Crystal, Symmetry, Functional, Interband part of Im ε(ω) at a photon energy of 0.5 eV
Ag5GaP, P4/mmm, ML-r2SCAN, 54
Li2TaBi, No. 123, ML-r2SCAN, 16.6
ScCu7P2, Iba2, ML-r2SCAN, 44.2
CoSiGe4Os, No. 131, ML-r2SCAN, 26.0